Surrogate-model predictions for possibly hypothetical materials (not calculations):

junction between In0.3125Al0.0625Ga0.625As0.6875Sb0.3125 and Ge (substrate: InP(001)) by ML-HSE06+SOC (remark: this method failed a lab check) -> conduction band lineup (Ge measured from In0.3125Al0.0625Ga0.625As0.6875Sb0.3125) -0.1 eV
SrBe3Ga8Te8S8 in P1 by ML-r2SCAN+rVV10 -> enthalpy of formation -0.7 eV/atom
Pd6Ga2Al3 in R-3m by ML-r²SCAN -> plasma energy ħω_p 6.3 eV
melt-quenched amorphous Ge37.5O37.5N25 by ML-r²SCAN (remark: a learned potential made the glass) -> ΔE_form -1.4 eV/atom
monolayer ZrSe2 on TiSe2 by ML-r2SCAN+rVV10 with HSE06 band edges (remark: this method failed a lab check) -> ΦBn 0.5 eV
MgRuB4 in P6/mmm by ML-r²SCAN -> plasma energy ħω_p 4.7 eV
Ti3In12CuSe15S5 in P-1 by ML-r²SCAN -> mean κ_lat at 300 K with no phonon–isotope scattering (r2SCAN phonon BTE) 1.2 W/(m K)
(10-1)-oriented La2Tm3Pt2 surface in P-1 by ML-r²SCAN -> workfunction 2.9 eV
barium nickel diphosphate in P2_1/c, at 300 K by ML-r2SCAN+U -> isotopically pure κph 1.9 W/(m K)
SrZnSbF in P4/nmm by ML-r²SCAN -> bulk elastic modulus 50 GPa
Yb3GaC in Pm-3m by ML-HSE -> estimated band gap 0.0 eV
CsRhTe2 in R-3m by ML-r2SCAN+rVV10 -> estimated band gap 0.7 eV
ZnS0.1875Se0.8125/In0.1875Al0.1875Ga0.625P on AlP(110) by ML-HSE06+SOC (remark: this method failed a lab check) -> valence band lineup (ZnS0.1875Se0.8125 measured from In0.1875Al0.1875Ga0.625P) -0.4 eV
In0.375Ga0.625As/Si0.875Ge0.0625Sn0.0625 on GaAs(110) by ML-HSE06+SOC (remark: this method failed a lab check) -> conduction band lineup (Si0.875Ge0.0625Sn0.0625 measured from In0.375Ga0.625As) 0.0 eV
melt-quenched amorphous antimony-tellurium-selenium (35 at.% Sb, 36 at.% Te and 29 at.% Se) by ML-r2SCAN with HSE06's shift (remark: a learned potential made the glass; this method failed a lab check) -> estimated Tauc optical gap 0.9 eV
(211)-oriented CaTi3N4 surface in Pm-3m by an ML model of the study of adsorption in HSE06 (starting from r2SCAN's structures) -> HSE06-calculated hydrogen adsorption energy ΔE_H -0.7 eV